These calculated values have been blurred a little, so none is exact

formula  symmetry  case  theory  remark  result
4H-SiC  -  Si on the C site paired with a N atom at an interstitial site  approximate HSE06  Si_C–N_i can rearrange into a lower defect; N_i can rearrange into a lower defect  binding energy of the pair in charge state +1 1.82 eV
HfO2  Pca21  complex of a lanthanum atom occupying a hafnium site and a vacancy on the oxygen site  approximate HSE06  -  stabilization energy of the pair in La_Hf(0) + v_O(+2) → La_Hf–v_O(+2) 0.86 eV